# Neural-network predictions for possibly hypothetical materials (not simulated directly)

Ir on top of GaN(0001) by ML-r2SCAN with HSE06 band edges (remark: this method failed a lab check) -> Schottky barrier height for electrons 1.99 eV
MoSi2-type OsAl2(101)/trigonal HfSe2(0001) heterojunction by ML-r2SCAN+rVV10 with HSE06 band edges -> valence band offset of OsAl2 with respect to HfSe2 0.66 eV
gadolinium oxysulfide (Gd2O2S) in I4/mmm by ML-r2SCAN+rVV10 -> isotope-pure κph at room temperature, averaged over directions (BTE, r2SCAN) 8.6 W/(m·K)
trigonal Nd2O2Se(01-11)/cubic Ho2O3(110) heterojunction by ML-r2SCAN+rVV10 with HSE06 band edges (remark: 4f levels left out) -> valence band offset of Nd2O2Se with respect to Ho2O3 1.89 eV